Task: estimate the ML-r2SCAN+rVV10 result for K2PbTe2 (space group P21/c).
Answer: predicted band gap 1.40 eV

Task: estimate the ML-r²SCAN result for orthorhombic Ba3PtZn2 (space group Pmmm, no. 47).
Answer: predicted band gap 0.00 eV

Q: What does ML-r2SCAN+U give for monoclinic BaCo3O11Sb2Ta (space group P21, no. 4)?
A: The predicted band gap is 2.24 eV.

Task: estimate the ML-r²SCAN result for cubic AgInRh2Sc6Zn2 (space group Fm-3m, no. 225).
Answer: predicted band gap 0.00 eV

Q: What does ML-r²SCAN give for orthorhombic Nb4PtSnTi2 (space group Ama2, no. 40)?
A: The predicted band gap is 0.00 eV.

Task: estimate the ML-r²SCAN result for tetragonal CaHo3P8 (space group P-4m2, no. 115) (remark: 4f levels left out).
Answer: predicted band gap 0.00 eV

Q: What does ML-r2SCAN+rVV10 give for tetragonal Hg8MnO16Ti7 (space group P4/m, no. 83)?
A: The predicted band gap is 0.00 eV.

Task: estimate the ML-r²SCAN result for orthorhombic La11Ru (space group Pmm2, no. 25).
Answer: predicted band gap 0.00 eV

Q: What does ML-r2SCAN+U give for monoclinic CoNaNi2O4 (space group P21/m, no. 11)?
A: The predicted band gap is 2.36 eV.

Task: estimate the ML-r²SCAN result for Hf2CuBi3F6 (space group Pm).
Answer: predicted band gap 0.00 eV

Task: estimate the ML-r²SCAN result for cubic Ca6CuPdSr2 (space group Fm-3m, no. 225).
Answer: predicted band gap 0.00 eV

Q: What does ML-r²SCAN give for triclinic In4O11Ta2 (space group P-1, no. 2)?
A: The predicted band gap is 2.84 eV.

Task: estimate the ML-r²SCAN result for monoclinic Hf2N3Tl (space group P21/m, no. 11).
Answer: predicted band gap 1.33 eV

Q: What does ML-r²SCAN give for orthorhombic Al3Co2NiScZr2 (space group Amm2, no. 38)?
A: The predicted band gap is 0.00 eV.

Q: What does ML-r2SCANh give for monoclinic Ge3HfO12Pb4 (space group C2, no. 5)?
A: The predicted band gap is 4.20 eV.

Task: estimate the ML-r²SCAN result for orthorhombic CuNiSi2 (space group Cmm2, no. 35).
Answer: predicted band gap 0.00 eV